All values below are estimates from a machine-learned model of what the named method would give, not calculations or measurements. Some random noise has been added.

Estimated separation energy per unit area (after relaxation, impurity kept on the side that minimizes the energy) for a film of Mg(0001) on MgO(001) with 2/3 ML of S at the interface (remark: not checked against measurements) (ML-r2SCAN): 0.3 J/m2.
In ML-r2SCAN+rVV10, the relaxed interfacial work of separation associated with Hf(0001)/Ta2C(01-11) with 6.7e14 Mn atoms per square centimetre between film and substrate (remark: this method has passed no lab check, and failed one on pairs that react) is 4.57 J/m2.
The ML-r2SCAN+rVV10 relaxed separation work for K(110) deposited over a sheet density of 3.2e14 Zr atoms per cm² on WSi2(001) (remark: this method has passed no lab check, and failed one on pairs that react) is about 1.2 J/m2.
Density functional theory with ML-r2SCAN puts the work of separation after relaxation for a layer of Nb(110) on a substrate of SrO-ended SrTiO3(001) with a sheet density of 1.1e15 Mg atoms per cm² sandwiched between them (remark: not checked against measurements) at about 0.6 J/m2.
The table lists the ML-r2SCAN+rVV10 relaxed film-substrate work of separation for a layer of Ni(111) on a substrate of Hf-ended SrHfO3(010) with an amount of Zr equivalent to 0.55 ML sandwiched between them (remark: this method failed a lab check: a work of adhesion's change between two substrates) as 2.1 J/m2.
The ML-r2SCAN+rVV10 relaxed separation energy per unit area for tetragonal zirconia-type HfO2(001) covered first with F at a dose of 2.1e14 cm^-2 and then with In(101) (remark: this method failed a lab check: a work of adhesion's change between two substrates) is 1.0 J/m2.
Our ML-r2SCAN+rVV10 estimate of the relaxed work of separation (cost per unit area of detaching the film, with the impurity on the more favourable face) for the Mg(0001)-on-TiC(001) interface carrying 1 ML of O (remark: this method has passed no lab check, and failed one on pairs that react) is 0.8 J/m2.
The ML-r2SCAN+rVV10 number for the work of separation after relaxation of the Cu(001)/TaSi2(0001) boundary decorated with N impurities at 1.3e15 cm⁻² (remark: this method has passed no lab check, and failed one on pairs that react) is 1.57 J/m2.
Property: work of separation; system: the CuAu(101)/TaC(001) interface with S at 0.83 monolayer coverage (remark: not checked against measurements); ML-r2SCAN value: about 0.9 J/m2.
The value we adopt for the ML-r2SCAN+rVV10 relaxed adhesion energy (work per area to split the interface, minimized over which surface keeps the impurity) of Pt(111) deposited over H at a dose of 4.8e14 cm^-2 on La-ended La2SiO5(010) (remark: this method failed a lab check: a work of adhesion's change between two substrates) is 1.15 J/m2.
Modelling Rh(001) deposited over 10.0 C atoms per square nanometre on β-silicon nitride-type Si3N4(0001) (remark: this method failed its lab check) with ML-r2SCAN+rVV10, one finds that the work of separation (relaxed separated slabs minus the joined interface, per unit area, with the impurity on its preferred side) is 3.11 J/m2.
If you need the relaxed adhesion energy (work per area to split the interface, minimized over which surface keeps the impurity) for an overlayer of Cu(001) on WC-ended W2C(110) with 3.8 atoms/nm² of F at the buried interface (remark: this method has passed no lab check, and failed one on pairs that react), ML-r2SCAN+rVV10 gives 2.1 J/m2.
When an overlayer of Os(0001) on β-gallia-type Ga2O3(100) with Al impurities at 2.8e14 cm⁻² at the buried interface (remark: not checked against measurements) is treated with ML-r2SCAN, the relaxed work of separation is 1.1 J/m2.
In the ML-r2SCAN+rVV10 description of Ta(110) on baddeleyite-type HfO2(-111) with an amount of N equivalent to 0.45 ML between them (remark: this method failed a lab check: a work of adhesion's change between two substrates), the work of adhesion (energy per area to part the interface into relaxed surfaces, leaving the impurity where the energy is lower) is 1.4 J/m2.
Turning to Al(111) bonded to YB6(111) with a sheet density of 6.9e14 S atoms per cm² in between (remark: this method has passed no lab check, and failed one on pairs that react), the ML-r2SCAN+rVV10 relaxed separation energy per unit area amounts to about 0.5 J/m2.
Evaluating the relaxed work of adhesion for NiAl(110) on B-ended YB2(0001) with F at a dose of 6.4e14 cm^-2 trapped beneath the film (remark: not checked against measurements) with ML-r2SCAN gives 1.6 J/m2.
Evaluating the relaxed separation work (lower of the values for leaving the impurity on the film or on the substrate) for the Be(0001)/Nb-ended NbB2(0001) stack with B at an areal density of 13.7 nm^-2 between the layers (remark: not checked against measurements) with ML-r2SCAN gives about 3.61 J/m2.
Note on the CuPd(110)/ZnGa2O4(001) interface after the addition of an amount of B equivalent to 1/3 ML (remark: this method failed a lab check: a work of adhesion's change between two substrates): separation energy per unit area (after relaxation, impurity kept on the side that minimizes the energy) with ML-r2SCAN+rVV10 is about 2.4 J/m2.
